Values estimated by a neural network for materials that may not exist

Within ML-r²SCAN+rVV10 with HSE06 band edges, 1L-InSe contacted by NbC (100) (remark: this method failed a lab check) is found to have an electron barrier of -0.02 eV.

Mn2Co3Te4 (space group P42/m, tetragonal) was studied in ML-r2SCAN meta-GGA, where its energy of formation equals -0.16 eV/atom.

the interface of PbGe0.25Zr0.75O3 with Pb0.5Sr0.5TiO3 grown on Ba0.5Sr0.5HfO3(001) was studied in an ML model of a dielectric-dependent hybrid + SOC (remark: this method failed a lab check), where its electron barrier from the first layer into the second equals -0.66 eV.

Within ML-r2SCAN meta-GGA, TiPbS3 (space group Pnma, orthorhombic) (remark: without LO-TO splitting) is found to have a top optical phonon of 377 cm-1.

Within ML-HSE06 hybrid DFT, a ThNa2Cl4(0 1 0) slab (space group Pbam, orthorhombic) (from the bulk band edges) is found to have an ionization energy of 3.43 eV.

Within ML-r²SCAN with HSE06 band edges, a lithium dopant on a zinc site in Zn4MgSe3O2 (space group P2/c, monoclinic) (remark: further charges may be stable) is found to have a transition level above valence band (0/-1) of 0.30 eV.

PbZrO3 (100) on MgAl2O4 (111) was studied in ML-r²SCAN+rVV10 with HSE06 band edges, where its valence offset (film less substrate) equals 1.46 eV.

Within ML-r2SCAN meta-GGA, Co4FeCr3 (space group I4/mmm, tetragonal) is found to have an energy of formation of 0.14 eV/atom.

Interstitial K in ZnGaSnAs3 (space group Cm) was studied in an ML model of the study of a defect (r²SCAN+rVV10, against HSE06's band edges) (remark: further charges may be stable), where its defect's formation energy in mid-gap, under the growth that favours it equals 2.86 eV.

Within ML-HSE06 hybrid DFT, SrBa2P2O5N2 (space group I4/mmm, tetragonal) is found to have an estimated band gap of 4.73 eV.

BiBaK (space group F-43m, cubic) was studied in ML-r2SCAN meta-GGA (remark: without LO-TO splitting), where its top optical phonon equals 105 cm-1.

Within ML-r²SCAN+rVV10, ZnCdTeSe (space group R3m, rhombohedral) is found to have a hole mass of 0.48 m_e.

Within ML-r2SCAN meta-GGA, nickel dissolved at low concentration in hafnium (Hf) (space group P6/mmm, hexagonal) is found to have a heat of solution from its element of 0.65 eV.

La2Pd2O5 (110) on trigonal La2O3 (01-11) was studied in ML-r²SCAN+rVV10 with HSE06 band edges, where its valence offset (film less substrate) equals 0.80 eV.

Cu8Cd3CaO12 (space group P21/m, monoclinic) (300 K) was studied in ML-r2SCAN meta-GGA, where its isotopically pure lattice thermal conductivity equals 4.3 W/(m K).

Within ML-r²SCAN+rVV10 with HSE06 band edges, the copper vacancy in CuK2Sb (space group Fm-3m, cubic) (remark: further charges may be stable) is found to have a transition level above valence band (+1/0) of 0.27 eV.

Within ML-r2SCAN meta-GGA, Cr16Bi7AsO48 (space group Cm, monoclinic) is found to have an energy of formation of -1.88 eV/atom.

Within ML-r²SCAN+rVV10, YTe4As (space group Pc, monoclinic) is found to have a hole mass of 0.56 m_e.

a-(Al2O3)0.53(La2O3)0.36(Sc2O3)0.11 was studied in an ML model of a learned potential, where its density equals 4.46 g/cm³.

a NdTlTe4(2 1 1) slab (space group P4/nbm, tetragonal) was studied in ML-r2SCAN meta-GGA (remark: 4f levels left out), where its ionization energy equals 4.59 eV.

In5Rh3O12 (space group R-3, rhombohedral) (temperature: 300) was studied in ML-r2SCAN meta-GGA, where its mean lattice thermal conductivity with one isotope of each element at 300 K by the Boltzmann equation in r2SCAN equals 11.3 W/(m K).

a ZnPt2Gd2(0 0 1) slab (space group Immm, orthorhombic) was studied in ML-r2SCAN meta-GGA, where its work function equals 2.56 eV.

Within ML-r²SCAN+rVV10 with HSE06 band edges, the TiSi (210)/Mg2V2O7 (001) contact (remark: this method failed a lab check) is found to have an electron barrier of 0.46 eV.

AuIrInHoS5 (space group R-3, rhombohedral) was studied in ML-r²SCAN+rVV10, where its shear modulus equals 25.6 GPa.

PaTa3FeSi2Pt (space group Amm2, orthorhombic) was studied in ML-r2SCAN meta-GGA, where its energy of formation equals -0.58 eV/atom.

Within ML-r²SCAN+rVV10 with HSE06 band edges, the NbAu2 (10-10)/Cu2SnS3 (010) contact (remark: this method failed a lab check) is found to have an electron barrier of -0.06 eV.

an Al2Ca6Sr3B4N12(1 1 -2) slab (space group C2/c, monoclinic) was studied in ML-r2SCAN meta-GGA, where its ionization energy equals 2.95 eV.

AgLaCaS3 (space group Cmcm, orthorhombic) was studied in ML-r²SCAN+rVV10, where its bulk modulus equals 54 GPa.

Within ML-HSE06 hybrid DFT, LaPtNbO6 (space group P-1) (remark: without LO-TO splitting) is found to have a top optical phonon of 788 cm-1.

K3NaCl4O12 (space group R3m) was studied in ML-r2SCAN meta-GGA, where its mean electron mass equals 3.1 m_e.

Within ML-r²SCAN+rVV10, the interchange of one Ba atom and one S atom in CaBaS2 (space group P-3m1, trigonal) (charge: 0) is found to have an energy to exchange two nearby atoms of 8.70 eV.

Within ML-r2SCAN meta-GGA, the ScZn/AlGaSb2 (001) contact is found to have an interface energy of -0.09 J/m².